Estimates for ideal, clean interfaces

- Ga (010) coating on Ga-terminated Ti2GaC (0001): estimated r2SCAN+rVV10 (remark: this method has passed no lab check, and failed one on pairs that react) work of separation 2.13 J/m²
- hexagonal ScTe (10-10)/tetragonal Ba2ZnN2 (101) interface: estimated r2SCAN+rVV10 (remark: this method failed a lab check: work of separation) work of separation 0.4 J/m²
- P4mm PbTiO3(100) on Cmc21 BaZnF4(010): estimated r2SCAN+rVV10 work of separation 1.08 J/m²
- hexagonal Mg (10-10)/orthorhombic PtSi (100) interface: estimated r2SCAN+rVV10 work of separation 2.41 J/m²
- orthorhombic NiGe (001)/HfO2 (100) (Pca21) interface: estimated r2SCAN+rVV10 (remark: this method failed a lab check: work of separation) work of separation 0.91 J/m²
- cubic LaPd3 (100)/cubic SrTiO3 (100) interface: estimated r2SCAN+rVV10 (remark: this method failed a lab check: work of separation) work of separation 1.62 J/m²
- Pm-3n V3Ge(100) on P41212 SiO2(001): estimated r2SCAN+rVV10 (remark: this method failed a lab check: work of separation) work of separation 3.19 J/m²
- orthorhombic ZrTe5 (010)/rhombohedral Sr2NBr (0001) interface: estimated r2SCAN+rVV10 (remark: this method failed a lab check: work of separation) work of separation 0.42 J/m²
- V(110) on KBr(110) (rock salt structure): estimated r2SCAN+rVV10 (remark: this method failed a lab check: a work of adhesion's change between two substrates) work of separation 0.56 J/m²
- cubic Cr (110)/hexagonal C (0001) interface: estimated r2SCAN+rVV10 work of separation 1.22 J/m²
- cubic Al (100)/trigonal TiTe2 (0001) interface: estimated r2SCAN+rVV10 work of separation 0.55 J/m²
- P-3m1 Ta2C(01-11) on Cmcm NbB(010): estimated r2SCAN+rVV10 work of separation 4.15 J/m²
- TaN (10-10) (P-62m)/tetragonal CoGa3 (111) interface: estimated r2SCAN+rVV10 work of separation 2.93 J/m²
- Pm-3m LaMg(100) on I4/mmm Sr2ZnN2(001): estimated r2SCAN+rVV10 (remark: this method failed a lab check: work of separation) work of separation 1.93 J/m²
- rhombohedral Ni3Se2 (01-12)/orthorhombic Sr2SnS4 (100) interface: estimated r2SCAN+rVV10 (remark: this method failed a lab check: work of separation) work of separation 0.48 J/m²
- hexagonal CoSn (0001)/trigonal ZrTe2 (0001) interface: estimated r2SCAN+rVV10 work of separation 1 J/m²